| compound | space group | case | method | remark | result |
|---|---|---|---|---|---|
| beryllium sulfide (110)/tin selenide (100) (Pnma) | - | - | ML-r2SCAN+rVV10 with HSE06 band edges | - | VBM of the film relative to the substrate -2.38 eV |
| cubic NiK$_{6}$Br$_{8}$ | Fm$\bar{3}$m | - | ML-r2SCAN+U | - | estimated energy band gap 3.18 eV |
| KTa$_{0.5}$Sb$_{0.5}$O$_{3}$/sodium antimonate heterostructure, strained to SrTiO$_{3}$ (001) | - | - | an ML model of a dielectric-dependent hybrid + SOC | this method failed a lab check | CBM of the second layer relative to the first layer -2.34 eV |
| amorphous La-Ta-O (cation ratio La:Ta = 67:33) | - | - | ML-r2SCAN with HSE06's shift | a learned potential made the glass; this method failed a lab check | estimated Tauc optical gap 5.14 eV |
| monolayer MoTe2 on ZrSiSe | - | - | ML-r2SCAN+rVV10 | - | unrelaxed work of adhesion 0.31 J/m² |
| rhombohedral GaZn$_{13}$ScS$_{9}$O$_{7}$ | R3m | - | ML-r2SCAN+rVV10 | - | estimated energy band gap 1.93 eV |
| monoclinic C$_{4}$H$_{14}$NiN$_{2}$O$_{10}$P$_{2}$ | P2$_{1}$ | - | ML-r2SCAN+rVV10 | - | effective mass of a hole (m*$_{h}$) 12.9 mₑ |
| monoclinic lanthanum pyrosilicate (La$_{2}$Si$_{2}$O$_{7}$) | P2$_{1}$/c | (100)-oriented surface, from the bulk band edges | ML-r2SCAN+rVV10 | - | E$_{vac}$ − E$_{VBM}$ 5.44 eV |